Calculated results with some random noise added

compound & space group & case & functional & remark & result \\
\hline
m-HfO2 & - & one F atom in an interstitial position adjacent to Sn substituting for Hf & approximate HSE06 & Sn_Hf–F_i can rearrange into a lower defect & (0/-1) level measured from the valence band maximum 1.2 eV \\
wurtzite ZnO & P63mc & N-on-O substitution immediately neighbouring the Ag_Zn substitutional defect & approximate HSE06 & - & thermodynamic charge transition level (0/-1) from the valence band 1.2 eV \\
Al2O3 & - & +2 state of the interstitial S atom, corundum & approximate r2SCAN & - & migration enthalpy (in all three dimensions) 2.48 eV \\
β-Ga2O3 & - & one H atom in an interstitial position in the first coordination shell of In at a site normally held by Ga & approximate HSE06 & - & Fermi-level-dependent binding energy at the conduction band's bottom -0.02 eV \\
rhombohedral LaAlO3 & - & F-on-O substitution in the first coordination shell of a single O vacancy & approximate HSE06 & - & reaction energy gain for F_O(+1) + v_O(+1) → F_O–v_O(+2) -0.71 eV \\
SiC & P63mc & He_int [0], 4H & approximate r2SCAN & - & migration enthalpy (within the (0 0 1) plane) 1.75 eV \\
zinc-blende GaAs & - & interstitial Na atoms in charge state +1 & approximate HSE06 & - & hopping barrier for long-range diffusion (in all three dimensions) 0.9 eV \\
low quartz (SiO2) & - & Ga occupying one Si site paired with the K interstitial at nearest-neighbour distance & approximate HSE06 & - & pair binding energy for a Fermi level at the valence band's top 0.39 eV \\
CaF2 & Fm-3m & Y on Ca's site next to a vacancy of Ca & approximate HSE06 & - & binding energy of the complex formed via Y_Ca(+1) + v_Ca(-1) → Y_Ca–v_Ca(0) 0.85 eV \\
anatase TiO2 & I41/amd & Y on Ti's site & approximate HSE06 & the host may rearrange around Y_Ti(+1) & thermodynamic charge transition level (+1/0) from the valence band 0.8 eV \\
diamond cubic Si & - & N on Si's site next to interstitial Ni & approximate HSE06 & the host may rearrange around N_Si–Ni_i(0) & charge-neutral pair binding energy 0.37 eV \\
bromellite (BeO) & - & V_O-H_i pair & approximate HSE06 & - & binding energy (positive if they attract) (v_O(-2) + H_i(-1) → v_O–H_i(-3)) 1.15 eV \\
beta-Si3N4 & - & Ge substituting for Si next to a V_Si vacancy & approximate HSE06 & Ge_Si–v_Si can rearrange into a lower defect & -1/-2 level, VBM-referenced 1.73 eV \\
wurtzite AlN & P63mc & O at a N site next to the Al vacancy & approximate HSE06 & v_Al can rearrange into a lower defect & binding energy (attraction positive) for O_N(+1) + v_Al(-2) → O_N–v_Al(-1) 1.97 eV \\
wurtzite GaN & - & Cd-on-Ga substitution next to F substituting for N & approximate HSE06 & - & binding energy of the neutral pair 3.32 eV \\
molybdenite (MoS2) & P63/mmc & substitutional F on the S site and P at a site normally held by S on neighbouring sites & approximate HSE06 & - & neutral binding energy 1.35 eV \\
HfZrO4 & Pc & Ga at a site normally held by Hf in the first coordination shell of Sr on the Hf sublattice, an ordered alloy & approximate HSE06 & the host may rearrange around Ga_Hf–Sr_Hf(0) & binding energy in the neutral charge state 1.24 eV \\
zinc-blende GaP & - & S on P's site next to a vacancy of P & approximate HSE06 & S_P–v_P(-2) can rearrange into a lower defect; S_P–v_P can rearrange into a lower defect; v_P(-3) can rearrange into a lower defect; v_P can rearrange into a lower defect; a lower state of v_P(-3) may be missing & association energy for S_P(+1) + v_P(-3) → S_P–v_P(-2) 1.52 eV \\
Y2O3 & Ia-3 & Ar migration by the interstitial mechanism, bixbyite, charge 0 & approximate r2SCAN & - & kinetic barrier to long-range diffusion (in all three dimensions) 2.22 eV \\
monoclinic ZrO2 & P21/c & fluorine at an oxygen site paired with hafnium substituting for zirconium & approximate HSE06 & - & binding energy when E_F lies at mid-gap -0.17 eV \\